(0 0 1)-oriented B4Eu4F2O11 surface (space group C2/c, no. 15), from the bulk band edges / ML-HSE06 / ionization potential 7.87 eV
AgH6IrNa2 (space group P-3m1, no. 164) / ML-r2SCAN / m_e* 0.58 mₑ
Co2Si on 6H-SiC(0001) / ML-r²SCAN with HSE06 band edges (remark: this method failed a lab check) / Φ_Bn 1.18 eV
amorphous La57As32Sc11 oxynitride with 40% N / ML-r2SCAN (remark: a learned potential made the glass) / formation energy -2.34 eV per atom
MgTe (space group F-43m, no. 216), Fe at the Mg position (FeMg), defect formation energy minimized over growth conditions / ML-r²SCAN+rVV10 with HSE06 band edges (remark: further charges may be stable) / defect formation energy E^f for a mid-gap Fermi level 0.63 eV
C2I5Sc4 (space group C2/m, no. 12) / ML-HSE06 / estimated band-gap energy 0.00 eV
Ca2HfO4 (space group P42/ncm, no. 138), antisite Hf on the Ca sublattice (HfCa) / ML-r2SCAN (remark: further charges may be stable) / (−/0) thermodynamic transition level above the valence band edge 5.25 eV
ordered CrSeBr0.5Cl0.5 (space group Pmm2, no. 25) / ML-r²SCAN+rVV10 / m_e* 0.62 mₑ